Output of a DFT surrogate for materials that may not exist:

When K2TaFeSb2O12 (space group C2) is calculated with ML-r²SCAN, the largest spin moment within a sphere is 3.19 μB.
When intermetallic ScVLa3 (space group Cmcm) is calculated with ML-r²SCAN, the largest spin moment within a sphere is 2.60 μB.